Estimates, from a fitted model

# ML-estimated energy gap [electron volts]; ML-estimated heat of formation [eV/atom]; ML-estimated shear modulus [GPa]
CsNdSe$_2$ (R$\bar{3}$m, rhombohedral), 2.94 -1.99 21.2
PrTe0.99Se0.01Cl, 1.67 -2.12 29.2
Mn$_2$Li$_2$Si$_2$O$_7$, 5.20 -2.72 52
Cu$_{0.88}$Ga$_{0.815}$Ge$_{0.153}$Si$_{0.017}$S$_2$, 2.22 -0.69 35.0
SnBiAgSe$_3$, 0.52 -0.32 16.4
NiO$_{0.73}$F$_{0.27}$, 3.73 -1.38 72
MnSnTeBr6, 2.28 -0.77 7.6
Tb$_3$Sc$_3$Si$_2$Bi$_4$O$_{19}$, 3.40 -2.89 51
Ho2CuBi8O16, 2.10 -1.73 35.3
KCl0.96Br0.04, 8.18 -2.27 9.2
NdLuO3 (P-3m1), 5.32 -3.83 77
KSrSnO3F, 4.47 -2.63 39.0
Al2Sn0.7Ti0.3O5, 4.45 -2.98 100
Dy$_2$BaSe$_4$, 2.17 -2.21 28.3
Pb$_2$InO$_3$Br$_{0.95}$I$_{0.05}$, 2.95 -1.39 18.2
Sr$_{1.7}$Ca$_{0.3}$NiWO$_6$ (I4/m, tetragonal), 3.14 -2.62 68